- orthorhombic Cu3Sn(001) on top of cubic VN(100): ML-r2SCAN+rVV10 (remark: this method failed a lab check) ideal work of separation 1.20 J m⁻²
- P-3m1 SrZn2As2(10-11) on Pmn21 Ag3PSe4(010): ML-r2SCAN+rVV10 (remark: this method failed a lab check) ideal work of separation 0.51 J m⁻²
- cubic LaS(100) on top of orthorhombic W2C(010): ML-r2SCAN+rVV10 (remark: this method failed a lab check) ideal work of separation 2.64 J m⁻²
- C15 NdMg2(100) on top of tetragonal Nb5Te4(110): ML-r2SCAN+rVV10 (remark: this method failed a lab check) ideal work of separation 1.38 J m⁻²
- AuCu3-type TmIn3(100) on top of hexagonal BN(0001): ML-r2SCAN+rVV10 (remark: this method failed a lab check) ideal work of separation 0.38 J m⁻²
- tetragonal Ti5Si4(001) on top of hexagonal Hf(10-10): ML-r2SCAN+rVV10 (remark: this method failed a lab check) ideal work of separation 4.08 J m⁻²
- hexagonal Ti5Si3(10-10) on top of rhombohedral RbErS2(0001): ML-r2SCAN+rVV10 (remark: this method failed a lab check) ideal work of separation 0.28 J m⁻²
- δ-NbN(100) on top of cubic BaSnO3(100): ML-r2SCAN+rVV10 (remark: this method failed a lab check) ideal work of separation 2.38 J m⁻²
- C2/m As2Te3(201) on Fd-3m Ge(100): ML-r2SCAN+rVV10 (remark: this method failed a lab check) ideal work of separation 0.83 J m⁻²
- P63/mmc Mg(10-11) on P4/nmm SnO(001): ML-r2SCAN+rVV10 (remark: this method failed a lab check) ideal work of separation 0.49 J m⁻²
- cubic SrTiO3(100) on top of hexagonal AlN(10-10): ML-r2SCAN+rVV10 (remark: this method failed a lab check) ideal work of separation 2.23 J m⁻²
- rhombohedral KLaO2(10-14) on top of triclinic HfZrO4(001) [baddeleyite (001)]: ML-r2SCAN+rVV10 (remark: this method failed a lab check) ideal work of separation 1.48 J m⁻²
- rhombohedral Ni3C(01-12) on top of tetragonal W2B(211): ML-r2SCAN+rVV10 (remark: this method failed a lab check) ideal work of separation 5.09 J m⁻²
- tetragonal Ta2B(001) on top of cubic Si(110), coincidence cell 2: ML-r2SCAN+rVV10 (remark: this method failed a lab check) ideal work of separation 4.15 J m⁻²
- hexagonal Co(0001) on top of hexagonal CdS(0001)A: ML-r2SCAN+rVV10 (remark: this method failed a lab check) ideal work of separation 1.67 J m⁻²
- Fm-3m RbI(100) on I41/amd ZrSiO4(110): ML-r2SCAN+rVV10 (remark: this method failed a lab check) ideal work of separation 0.33 J m⁻²